Rough figures, taken from calculations and perturbed at random.

Property: (2+/+) level's depth below the conduction band minimum; system: Cl substituting for O neighboring Ca substituting for Zr (Cl_O–Ca_Zr) in m-zirconia (remark: the host may rearrange around Ca_Zr–Cl_O(+2); a lower state of Ca_Zr–Cl_O(+2) may be missing; the host may rearrange around Ca_Zr–Cl_O(+1)); approximate hybrid DFT (HSE06) value: 4.59 eV.
The (2+/0) level's depth below the conduction band minimum obtained with approximate hybrid DFT (HSE06) for O substituting for N neighboring O substituting for N (O_N–O_N) in β-silicon nitride (P63/m, No. 176) is 3.20 eV.
Method: approximate hybrid DFT (HSE06); property: (0/-) level's depth below the conduction band minimum; structure: a H interstitial defect neighboring a vacant Ga site (H_i–Va_Ga) in 3C-gallium phosphide; value: about 1.99 eV.
What does approximate hybrid DFT (HSE06) give for the (2+/0) level's depth below the conduction band minimum of Al on Si's site next to F on C's site in 4H-SiC (P63mc)? about 1.8 eV.
Turning to S substituting for C neighboring Ga substituting for Si (S_C–Ga_Si) in 4H-silicon carbide (P63mc, No. 186) (remark: at or just beyond a band edge in HSE06), the approximate hybrid DFT (HSE06) (0/-) level's depth below the conduction band minimum amounts to about 0.16 eV.
With the approximate hybrid DFT (HSE06) functional, the (3+/+) level's depth below the conduction band minimum for Cl substituting for O (Cl_O) in monoclinic zirconia (remark: the host may rearrange around Cl_O(+3)) works out to about 5.0 eV.
Estimated (2-/4-) level's depth below the conduction band minimum for Mg on Al's site next to Si on Al's site in α-Al2O3 (R-3c) (remark: some electrons of Mg_Al–Si_Al(-4) may be the host's own) (approximate hybrid DFT (HSE06)): about 0.05 eV.
The (+/0) level's depth below the conduction band minimum obtained with approximate hybrid DFT (HSE06) for Se substituting for S neighboring F substituting for S (Se_S–F_S) in 2H-molybdenum disulfide (remark: F_S–Se_S(0) has its parts in two layers) is 0.70 eV.
Method: approximate hybrid DFT (HSE06); property: (2+/2-) level's depth below the conduction band minimum; structure: a vacant Al site neighboring C substituting for N (Va_Al–C_N) in wurtzite aluminum nitride (remark: C_N–v_Al(+2) can rearrange into a lower defect; C_N–v_Al(+2) may not be converged; C_N–v_Al can rearrange into a lower defect); value: 3.5 eV.
Next is Be on C's site next to Mg on C's site in C (Fd-3m), where approximate hybrid DFT (HSE06) puts the (+/0) level's depth below the conduction band minimum at about 5.15 eV.
Evaluating the (0/-) level's depth below the conduction band minimum for a vacant Mg site neighboring Ti substituting for Mg (Va_Mg–Ti_Mg) in rock-salt magnesium oxide with approximate hybrid DFT (HSE06) gives about 2.3 eV.
Evaluating the (-/2-) level's depth below the conduction band minimum for Ti substituting for Al neighboring Hf substituting for Al (Ti_Al–Hf_Al) in 2H-aluminum nitride (remark: at or just beyond a band edge in HSE06) with approximate hybrid DFT (HSE06) gives about -0.2 eV.
The (-/2-) level's depth below the conduction band minimum obtained with approximate hybrid DFT (HSE06) for La on Zr's site next to a vacancy of O in ZrSiO4 (I41/amd) is about 0.36 eV.
Based on approximate hybrid DFT (HSE06), the (2-/3-) level's depth below the conduction band minimum for a H interstitial defect neighboring a vacancy (H_i–Va_Ge) in diamond-cubic germanium (Fd-3m, No. 227) is estimated at 0.08 eV.
